Q: What does ML-r²SCAN+rVV10 with HSE06 band edges give for Cu3Au (111) on β-silicon nitride-type Si3N4 (10−10)?
A: The n-type SBH is 3.79 eV.

Q: What does ML-DFT (r2SCAN) give for a Gd3Ge2O8Cl(501) slab (space group Ima2)?
A: The E_vac − E_VBM is 6.29 eV.

Task: estimate the ML-r²SCAN+rVV10 result for the 1L MoSe2/Ni (100) interface.
Answer: unrelaxed work of separation W_sep 1.44 J/m^2

Task: estimate the ML-DFT (r2SCAN) result for amorphous ZrO2 covered by Fe3Sn (remark: a learned potential made the glass; this method failed a lab check).
Answer: effective metal work function 4.41 eV

Task: estimate the ML-r²SCAN+U result for BaHgZnF7 (space group P-1).
Answer: E_f -2.53 eV atom⁻¹

Task: estimate the ML-hybrid DFT (HSE06) result for CaYbCuF7 (space group P1).
Answer: high-frequency dielectric constant ε_∞ 2.28

Task: estimate the ML-r²SCAN+D3 result for amorphous Ga0.06Ge0.13Se0.04S0.77 (remark: a learned potential made the glass).
Answer: ΔE_form -0.14 eV atom⁻¹

Q: What does ML-DFT (r2SCAN) give for a Pr4NS3Br3(10-10) slab (space group P6_3mc) (from the bulk band edges) (remark: 4f levels left out)?
A: The E_vac − E_VBM is 6.10 eV.

Task: estimate the ML-r²SCAN+rVV10 result for Mg5Zn6Co4S15 (space group Amm2).
Answer: bulk modulus K 70 GPa

Task: estimate the ML-DFT (r2SCAN) result for the Al_Co + Co_Al antisite pair in Nd2Co3Al9 (space group Cmcm) (charge: 0).
Answer: swap energy ΔE_swap for two nearby atoms 1.12 eV

Task: estimate the ML-r²SCAN+rVV10 result for Sc (0001) on baddeleyite-type ZrO2 (−111) (remark: this method failed a lab check).
Answer: work of separation 2.42 J/m^2

Q: What does ML-r²SCAN+rVV10 give for RaPd3O7 (space group R-3)?
A: The predicted band-gap energy is 1.39 eV.

Task: estimate the ML-DFT (r2SCAN) result for NiHfW3O12 (space group R-3).
Answer: rigidity modulus 23.5 GPa

Q: What does ML-DFT (r2SCAN) give for Sr3Ga3TaGe2O14 (space group P321)?
A: The bulk modulus K is 102 GPa.

Task: estimate the ML-DFT (r2SCAN) result for the (110) surface of Ba2Sc2Te5 (space group Cmcm).
Answer: surface formation energy 0.40 J/m^2

Task: estimate the ML-r²SCAN with HSE06 band edges result for a ScCu contact on Si (111), with interfacial Ga (remark: this method failed a lab check).
Answer: n-type SBH 0.29 eV

Q: What does ML-DFT (r2SCAN) give for Rh3PtSn (space group P-1)?
A: The Drude plasma frequency is 2.94 eV.

Task: estimate the ML-r²SCAN+rVV10 result for amorphous In0.4Zn0.35Ga0.25O1.33 (remark: a learned potential made the glass).
Answer: tensile modulus 103 GPa

Task: estimate the ML-DFT (r2SCAN) result for amorphous Co0.6B0.14P0.26 (remark: a learned potential made the glass).
Answer: per-atom formation energy -0.19 eV atom⁻¹

Task: estimate the ML-DFT (r2SCAN) result for BeZnRh2C7O (space group Fmm2).
Answer: intrinsic resistivity at 300 K 18.8 μΩ cm

Q: What does ML-r²SCAN+rVV10 give for an InGaO3 (10-12) [P6_3/mmc]/Pb3O4 (100) [Pbam] stack (remark: this method failed a lab check)?
A: The work of separation is 1.38 J/m^2.

Task: estimate the ML-hybrid DFT (HSE06) result for substitutional S on the Te site in ordered CdTe0.875Se0.125 (space group F-43m) (remark: further charges may be stable).
Answer: trap level E_t − E_v (0/-) 1.81 eV

Task: estimate the ML-r²SCAN+U result for YCrTeO6 (space group P-31c).
Answer: effective hole mass 7.2 m_0

Task: estimate the ML-DFT (r2SCAN) result for the (103) surface of GaTaO4 (space group C2/m) (from the bulk band edges).
Answer: E_vac − E_VBM 7.69 eV

Q: What does ML-hybrid DFT (HSE06) give for Cl on O's site in Zr3TiO8 (space group I-42m) (remark: further charges may be stable)?
A: The trap level E_t − E_v (+/0) is 4.24 eV.

Task: estimate the ML-r²SCAN+rVV10 result for Cs2La3SbS11 (space group Cm).
Answer: effective hole mass 3.21 m_0

Task: estimate the ML-r²SCAN with HSE06's shift result for 91Na₂O-9B₂O₃ glass (mol%) (remark: a learned potential made the glass; this method failed a lab check).
Answer: predicted Tauc bandgap E_g 3.14 eV

Q: What does ML-r²SCAN+rVV10 give for a Lu5Se4(10-14) slab (space group R-3m)?
A: The surface formation energy is 0.85 J/m^2.

Task: estimate the ML-r²SCAN+rVV10 result for a KLa2CuSe4(041) slab (space group Cmcm) (from the bulk band edges).
Answer: E_vac − E_VBM 4.78 eV

Task: estimate the ML-DFT (r2SCAN) result for NiRuIrPt (space group P4mm).
Answer: bulk modulus K 290 GPa

Task: estimate the ML-hybrid DFT (HSE06) result for substitutional F on the O site in Dy2O3 (space group Ia-3) (remark: further charges may be stable; 4f levels left out).
Answer: trap level E_t − E_v (+/0) 5.01 eV

Q: What does ML-DFT (r2SCAN) give for CaV2O6 (space group P-31m)?
A: The E_f is -2.74 eV atom⁻¹.